Estimates for ideal, clean interfaces

Calculations on Pm-3m LaPb3(110) on P6/mmm LaZn5(10-10) with ML-r2SCAN+rVV10 yield a work of separation W_sep of 1.8 J m⁻².
With ML-r2SCAN+rVV10, we obtain for Mo2GaC (0001) [P6_3/mmc]/AlGaN2 (010) [Pmc2_1] [wurtzite (10-10)] (remark: this method failed a lab check: work of separation) a work of separation W_sep of 3.8 J m⁻².
With ML-r2SCAN+rVV10, we obtain for Mg2Ge (110) [Fm-3m]/TiNb3O6 (10-11) [R-3] a work of separation W_sep of 1.2 J m⁻².
Calculations on Fm-3m Yb(110) on Fd-3m Si(110) with ML-r2SCAN+rVV10 (remark: this method failed a lab check: work of separation) yield a work of separation W_sep of 3 J m⁻².
With ML-r2SCAN+rVV10, we obtain for Ni2Si (101) [Pnma]/Cr2AlC (0001) [P6_3/mmc] a work of separation W_sep of 4.8 J m⁻².
Calculations on Ti3AlC (100) [Pm-3m]/CsF (110) [Fm-3m] with ML-r2SCAN+rVV10 (remark: this method failed a lab check: work of separation) yield a work of separation W_sep of 0.9 J m⁻².
With ML-r2SCAN+rVV10, we obtain for Y2C (0001) [R-3m]/Er (10-11) [P6_3/mmc] a work of separation W_sep of 2 J m⁻².
With ML-r2SCAN+rVV10, we obtain for Fd-3m YRh2(111) on R-3m NaRhO2(0001) (remark: this method failed a lab check: work of separation) a work of separation W_sep of 2.3 J m⁻².
Calculations on Mg (0001) on a MoSi-terminated A15-structured Mo3Si (001) substrate with ML-r2SCAN+rVV10 (remark: this method has passed no lab check, and failed one on pairs that react) yield a work of separation W_sep of 2.2 J m⁻².
Calculations on ZrRu (110) [Pm-3m]/KTbS2 (10-14) [R-3m] with ML-r2SCAN+rVV10 (remark: this method failed a lab check: work of separation) yield a work of separation W_sep of 1.7 J m⁻².
Calculations on Ti (0001) [P6_3/mmc]/YRh2 (100) [Fd-3m] with ML-r2SCAN+rVV10 yield a work of separation W_sep of 4.4 J m⁻².
With ML-r2SCAN+rVV10, we obtain for Pm-3m YMg(100) on P63/mmc Ru(10-11) a work of separation W_sep of 3.6 J m⁻².
With ML-r2SCAN+rVV10, we obtain for Dy (0001) [P6_3/mmc]/4H SiC (0001)A (remark: this method failed a lab check: work of separation) a work of separation W_sep of 4.8 J m⁻².
Calculations on ErMg (100) [Pm-3m]/ScRh3 (110) [Pm-3m] with ML-r2SCAN+rVV10 yield a work of separation W_sep of 4.4 J m⁻².
With ML-r2SCAN+rVV10, we obtain for Ni3Si (110) [Pm-3m]/ErAuSn (110) [F-43m] (remark: this method failed a lab check: work of separation) a work of separation W_sep of 3.6 J m⁻².
Calculations on Li3Sb (111) [Fm-3m]/K2Pt (111) [Fm-3m] with ML-r2SCAN+rVV10 yield a work of separation W_sep of 0.6 J m⁻².
With ML-r2SCAN+rVV10, we obtain for Nb2GaC (0001) [P6_3/mmc]/XeF3 (10-1) [P2_1/c] (remark: this method failed a lab check: work of separation) a work of separation W_sep of 6.4 J m⁻².
With ML-r2SCAN+rVV10, we obtain for Ta2GaC (0001) [P6_3/mmc]/TbTe (100) [Fm-3m] a work of separation W_sep of 2.2 J m⁻².
Calculations on Ti2C (100) [Fd-3m]/AlB2 (10-11) [P6/mmm] with ML-r2SCAN+rVV10 yield a work of separation W_sep of 3.1 J m⁻².
With ML-r2SCAN+rVV10, we obtain for Hf2N2S (0001) [P-3m1]/AlN (0001)A [P6_3mc] a work of separation W_sep of 3.5 J m⁻².
With ML-r2SCAN+rVV10, we obtain for Al (111) on a La-terminated X1 oxyorthosilicate-structured La2SiO5 (010) substrate (remark: this method failed a lab check: a work of adhesion's change between two substrates) a work of separation W_sep of 1.3 J m⁻².
Calculations on Na2HgO2 (001) [I4/mmm]/Na4OI2 (001) [I4/mmm] with ML-r2SCAN+rVV10 yield a work of separation W_sep of 0.3 J m⁻².
Calculations on Pm-3n V3Sn(100) on P63mc CdBr2(0001) with ML-r2SCAN+rVV10 (remark: this method failed a lab check: work of separation) yield a work of separation W_sep of 0.6 J m⁻².
With ML-r2SCAN+rVV10, we obtain for AlGaAs2 (001) [P-4m2] [zincblende (100)]/Cu2ZnSnS4 (001) [I-4] a work of separation W_sep of 1.5 J m⁻².
Calculations on TbHg (100) [Pm-3m]/PaAs2 (001) [P4/nmm] with ML-r2SCAN+rVV10 yield a work of separation W_sep of 2.4 J m⁻².
With ML-r2SCAN+rVV10, we obtain for MgCu2 (100) [Fd-3m]/WSi2 (001) [I4/mmm] a work of separation W_sep of 3 J m⁻².
With ML-r2SCAN+rVV10, we obtain for Co2Si (101) [Pnma]/CsPbF3 (100) [Pm-3m] (remark: this method failed a lab check: work of separation) a work of separation W_sep of 1 J m⁻².
With ML-r2SCAN+rVV10, we obtain for Ce(111) on SiO2(100) (rutile structure) (remark: this method failed a lab check: a work of adhesion's change between two substrates) a work of separation W_sep of 1.3 J m⁻².
With ML-r2SCAN+rVV10, we obtain for HfIr3 (100) [Pm-3m]/TbMg (100) [Pm-3m] a work of separation W_sep of 4.9 J m⁻².
With ML-r2SCAN+rVV10, we obtain for TiSi2 (111) [Fddd]/Nb (111) [Im-3m] a work of separation W_sep of 4.2 J m⁻².
With ML-r2SCAN+rVV10, we obtain for In(101) on KBr(001) (rock salt structure) (remark: this method failed a lab check: a work of adhesion's change between two substrates) a work of separation W_sep of 0.3 J m⁻².
Calculations on AgGaSe2 (101) [I-42d]/Cu2O (110) [Pn-3m] with ML-r2SCAN+rVV10 yield a work of separation W_sep of 1 J m⁻².